# Output of a DFT surrogate for real and hypothetical materials (not calculations)

Q: What does ML-r2SCAN with hybrid band edges give for a Hf0.5Sn0.5O1.22N0.52/In2AsP stack (remark: a learned potential made the glass; this method failed a lab check)?
A: The electron tunneling barrier is 1.08 eV.

Task: estimate the ML-DFT-r2SCAN result for a Va_Pd⁰ center in Pd3Ni5 in Cmmm (Pd-rich).
Answer: defect formation energy 1.41 eV

Q: What does ML-r2SCAN+rVV10 give for ZnSrTe2(110) surface in I-42d (from the bulk band edges)?
A: The ionization energy is 4.73 eV.

Task: estimate the ML-DFT-r2SCAN result for RhSc3(20-21) surface in P63/mmc.
Answer: work function φ 3.31 eV

Q: What does ML-HSE06 with spin–orbit coupling give for the In0.875Ga0.125As/GaAs interface, (110) orientation, at the in-plane lattice constant of InP (remark: this method failed a lab check)?
A: The VBM of In0.875Ga0.125As relative to GaAs is 0.03 eV.

Q: What does ML-r2SCAN+rVV10 give for La2Br5Cl in Pm?
A: The hole eff. mass is 1.95 m₀.

Q: What does ML-DFT-r2SCAN give for Cr4Ni15Zn in P212121?
A: The estimated energy gap is 0.00 eV.

Q: What does ML-DFT-r2SCAN give for AlBe2LiS4(010) surface in P21/c?
A: The ionization energy is 6.57 eV.

Task: estimate the ML-DFT-PBEsol result for a neutral Fe vacancy in Fe3Cu4Ni3Pd8 in C2/m (Fe-rich).
Answer: defect formation energy 1.44 eV

Q: What does ML-r2SCAN with HSE06 band edges give for a N_Se center in Ag2PSe3 in P212121 (in the growth regime where the defect forms most readily) (remark: further charges may be stable)?
A: The defect formation enthalpy with the Fermi energy at midgap is 2.00 eV.

Task: estimate the ML-DFT-r2SCAN result for Ta3S4 in P63/m.
Answer: average linear thermal expansion coefficient at 300 K 7.6 ×10⁻⁶ K⁻¹

Task: estimate the ML-DFT-r2SCAN result for V2La2Ge3 in Pm.
Answer: G-modulus 50 GPa

Task: estimate the ML-r2SCAN+rVV10 with HSE06 band edges result for MoTe2 monolayer on a VTe2 electrode (remark: this method failed a lab check).
Answer: Schottky barrier Φ_n 1.02 eV

Task: estimate the ML-DFT-r2SCAN result for Pr4Mn2As5 in P-3m1.
Answer: G-modulus 43.9 GPa

Q: What does ML-r2SCAN+rVV10 with HSE06 band edges give for a Sc3InN(100) (Pm-3m) contact on TeO2(101) (P41212) (remark: this method failed a lab check)?
A: The Schottky barrier Φ_n is 1.32 eV.

Q: What does ML-r2SCAN with HSE06 band edges give for a C_P center in Cd2ULiPO8 in P2/m (in the growth regime where the defect forms most readily) (remark: further charges may be stable)?
A: The defect formation enthalpy with the Fermi energy at midgap is 2.14 eV.